Estimates only: a machine-learned model predicted what each named method would give, and no value below is a calculation or measurement. Some random noise has been added.

The value we adopt for the ML-HSE06 E_bind (energy released on pairing) for neutral defects of the Re_Si–Naᵢ pair in zinc blende Si₀.₅Ge₀.₅ (atomically ordered alloy) is 1.1 eV.
If ML-r2SCAN+rVV10 is used for Sr(001) bonded to CrB-type YSi(010) with F at a dose of 2.4e14 cm^-2 in between (remark: this method has passed no lab check, and failed one on pairs that react), the resulting relaxed work of adhesion is 0.99 J m⁻².
The binding energy of the complex (neutral pair from neutral constituents, > 0 is attractive) obtained with ML-HSE06 for the Cr_{i}-Pd_{i} associate in C (Fd-3m) is 3.5 eV.
What does ML-r2SCAN+rVV10 give for the impurity-modified work of separation of an interface holding Si impurities at 1.3e15 cm⁻² between Os(0001) and Ga2O3(100) (β-gallia type) (remark: this method failed a lab check: a work of adhesion's change between two substrates)? 0.51 J m⁻².
Going by ML-HSE06, the binding energy (positive if they attract) (between neutral defects) for F on As's site next to Mo on B's site in cubic BAs (F-43m) should be 2.70 eV.
ML-HSE06 predicts the E_bind (neutral pair from neutral constituents, > 0 is attractive) for a Ni_Si-Bᵢ pair in diamond cubic Si to be 3.5 eV.
Modelling a Cu_{Si}-W_{i} pair in diamond cubic silicon with ML-HSE06, one finds that the binding energy of the complex (neutral defects, positive if bound) is about 2.6 eV.
The short answer is that the ML-r2SCAN segregation energy (negative when the best interface site is more stable than a site inside the semiconductor) for an extra Ta atom between lattice sites at the interface of amorphous SiO2 on Si(001) (remark: an idealized interface; a learned potential made the glass) is 0.0 eV.
We report the ML-HSE06 pair binding energy for neutral pair from neutral constituents (energy released on pairing) for a nearest-neighbor N_O–Mg_Ti pair in anatase (TiO₂) as -0.38 eV.
In this work, the work of adhesion (energy per area to part the interface into relaxed surfaces, leaving the impurity where the energy is lower) for an interface holding a sheet density of 6.0e14 H atoms per cm² between Sb(0001) and MnP-type NiSi(011) (remark: not checked against measurements) at the ML-r2SCAN level is about 0.14 J m⁻².
In this work, the relaxed interfacial work of separation for the Ga(010)/TiO2(110) (rutile type) interface after the addition of 2.6e14 Cl atoms per square centimetre (remark: this method failed a lab check: a work of adhesion's change between two substrates) at the ML-r2SCAN+rVV10 level is 0.99 J m⁻².
Estimated interface segregation energy for the S-on-Ge substitution at the Ge(001) face beneath a layer of TiPt3 (remark: an idealized interface) (ML-r2SCAN): -0.9 eV.
For the relaxed separation work (lower of the values for leaving the impurity on the film or on the substrate) for an interface holding an amount of Cr equivalent to 0.67 ML between Rh(111) and delafossite-type PdCoO2(01-12) (remark: this method has passed no lab check, and failed one on pairs that react), the ML-r2SCAN+rVV10 value is 3.8 J m⁻².
ML-HSE06 pair binding energy for neutral defects (positive = bound) for the bismuth–boron complex (Bi_{Hf}–B_{i}) in HfO2 (Pca2_1, No. 29): 2.6 eV.
System: Sn(100) bonded to CuAl2-type Mo2B(101) with C impurities at 5.0e14 cm⁻² in between (remark: not checked against measurements); functional: ML-r2SCAN; film-substrate work of separation (including relaxation, with the impurity remaining on the surface where it is more stable): about 1.4 J m⁻².
With the ML-r2SCAN functional, the interfacial segregation energy (energy at the preferred interface site, taking the semiconductor interior as zero) for substitutional C on the Ge site at the junction of NbB2 and Ge(001) (remark: an idealized interface) works out to -1.9 eV.
